| Formula | Space group | Case | Theory | Remark | Result |
|---|---|---|---|---|---|
| Y4Al3Pd | Pmm2 | - | ML-r²SCAN | - | formation enthalpy -0.57 eV atom⁻¹ |
| Fm-3m NaH(100) on P63mc ZnO(0001)A | - | - | ML-r2SCAN+rVV10 with HSE06 band edges | - | valence band offset ΔEv (positive if lower in ZnO) -0.28 eV |
| Ca2AuBi | R3, no. 146 | - | ML-HSE | - | estimated band gap Eg 0.56 eV |
| Fm-3m CaO(100) on Pca21 Bi2MoO6(100) | - | - | ML-r2SCAN+rVV10 with HSE06 band edges | - | valence band offset ΔEv (positive if lower in Bi2MoO6) 0.32 eV |
| amorphous Si21As25Ge14Te40 | - | - | ML-r2SCAN with HSE06's shift | a learned potential made the glass; this method failed a lab check | estimated Tauc gap 0.80 eV |
| a-Hf0.7Si0.17Nb0.13O2.06 | - | - | ML-r2SCAN with HSE06's shift | a learned potential made the glass; this method failed a lab check | estimated Tauc gap 4.52 eV |
| NaBeN | P63/mmc, no. 194 | (11-22) slab | ML-r²SCAN | - | ionisation energy 2.45 eV |
| β-Ga2O3/β-(Al0.75Ga0.25)2O3 (substrate: β-Al0.25In0.25Ga1.5O3(−201)) | - | - | an ML model of a dielectric-dependent hybrid+SOC | this method failed a lab check | conduction band offset ΔEc (positive if lower in β-Ga2O3) 1.17 eV |